ML-r2SCAN with HSE06's shift gives 53.4GeO2-33ZrO2-13.6La2O3 glass (mol%) (remark: a learned potential made the glass; this method failed a lab check) a refractive index n at λ = 633 nm of 1.946.
ML-r2SCAN with HSE06's shift gives Zn0.74Si0.26O0.504N0.504 glass (remark: a learned potential made the glass; this method failed a lab check) a refractive index n at λ = 633 nm of 2.121.
ML-r2SCAN with HSE06's shift gives Si79H13Ta3N5 glass (ρ = 2.295 g/cm³) (remark: a learned potential made the glass; this method failed a lab check) a refractive index n at λ = 633 nm of 3.94.
ML-r2SCAN with HSE06's shift predicts that 38.9Ta2O5-47.2PbO-13.9GeO2 glass (mol%) (remark: a learned potential made the glass; this method failed a lab check) has a refractive index n at λ = 633 nm of 2.122.
ML-r2SCAN with HSE06's shift gives amorphous Sn53Zn24As23 oxide (remark: a learned potential made the glass; this method failed a lab check) a refractive index n at λ = 633 nm of 2.004.
ML-r2SCAN with HSE06's shift predicts that Hf0.62Zr0.19Mg0.12Si0.07O1.586N0.196 glass (remark: a learned potential made the glass; this method failed a lab check) has a refractive index n at λ = 633 nm of 2.125.
ML-r2SCAN with HSE06's shift gives amorphous Ta43B31Co26 oxide (remark: a learned potential made the glass; this method failed a lab check) a refractive index n at λ = 633 nm of 1.936.
ML-r2SCAN with HSE06's shift gives 91.9HfO2-8.1B2O3 glass (mol%) (remark: a learned potential made the glass; this method failed a lab check) a refractive index n at λ = 633 nm of 2.039.
ML-r2SCAN with HSE06's shift gives amorphous Zr81La10Hf9 oxide (remark: a learned potential made the glass; this method failed a lab check) a refractive index n at λ = 633 nm of 2.172.
ML-r2SCAN with HSE06's shift predicts that 62.4ZnO-27.4Ta2O5-10.2HfO2 glass (mol%) (remark: a learned potential made the glass; this method failed a lab check) has a refractive index n at λ = 633 nm of 2.058.
ML-r2SCAN with HSE06's shift predicts that amorphous Ge48B37Li15 oxide (remark: a learned potential made the glass; this method failed a lab check) has a refractive index n at λ = 633 nm of 1.604.
ML-r2SCAN with HSE06's shift gives 30.9Sc2O3-49.7TiO2-16.1HfO2-3.4Nb2O5 glass (mol%) (remark: a learned potential made the glass; this method failed a lab check) a refractive index n at λ = 633 nm of 2.230.
ML-r2SCAN with HSE06's shift predicts that amorphous Sn92Mn8 oxynitride with 35% N (remark: a learned potential made the glass; this method failed a lab check) has a refractive index n at λ = 633 nm of 2.369.
ML-r2SCAN with HSE06's shift gives 25.6Ta2O5-49.6HfO2-24.8Al2O3 glass (mol%) (remark: a learned potential made the glass; this method failed a lab check) a refractive index n at λ = 633 nm of 1.986.
ML-r2SCAN with HSE06's shift predicts that 69.3SiO2-16.3B2O3-8.5P2O5-5.9La2O3 glass (mol%) (remark: a learned potential made the glass; this method failed a lab check) has a refractive index n at λ = 633 nm of 1.523.
ML-r2SCAN with HSE06's shift gives Zr0.31La0.28Y0.24Sr0.17O0.974N0.398 glass (remark: a learned potential made the glass; this method failed a lab check) a refractive index n at λ = 633 nm of 2.236.
ML-r2SCAN with HSE06's shift predicts that 37La2O3-54.8TiO2-8.2GeO2 glass (mol%) (remark: a learned potential made the glass; this method failed a lab check) has a refractive index n at λ = 633 nm of 2.114.
ML-r2SCAN with HSE06's shift gives Si78Co22 glass (ρ = 2.182 g/cm³) (remark: a learned potential made the glass; this method failed a lab check) a refractive index n at λ = 633 nm of 3.53.
ML-r2SCAN with HSE06's shift predicts that 77TiO2-23HfO2 glass (mol%) (remark: a learned potential made the glass; this method failed a lab check) has a refractive index n at λ = 633 nm of 2.353.
ML-r2SCAN with HSE06's shift predicts that amorphous C52B27H21 at 2.004 g/cm³ (remark: a learned potential made the glass; this method failed a lab check) has a refractive index n at λ = 633 nm of 2.69.
ML-r2SCAN with HSE06's shift gives 68.6SnO2-16.3La2O3-15.1SiO2 glass (mol%) (remark: a learned potential made the glass; this method failed a lab check) a refractive index n at λ = 633 nm of 1.982.
ML-r2SCAN with HSE06's shift gives 54.7TiO2-29.5ZrO2-10.5MgO-5.3Nb2O5 glass (mol%) (remark: a learned potential made the glass; this method failed a lab check) a refractive index n at λ = 633 nm of 2.276.
ML-r2SCAN with HSE06's shift predicts that 86.4SiO2-8Al2O3-5.7P2O5 glass (mol%) (remark: a learned potential made the glass; this method failed a lab check) has a refractive index n at λ = 633 nm of 1.476.
ML-r2SCAN with HSE06's shift predicts that amorphous Ge89B11 oxynitride with 59% N (remark: a learned potential made the glass; this method failed a lab check) has a refractive index n at λ = 633 nm of 2.057.